Estimated by a model fitted to DFT

Calculations on the Li-on-Hf substitution immediately neighbouring a single Si atom replacing Hf in monoclinic HfO2 (space group P21/c) with surrogate HSE06 (remark: shallow levels aren't counted) yield a charge transition level (-3/-4) below the conduction band minimum of 0.28 eV.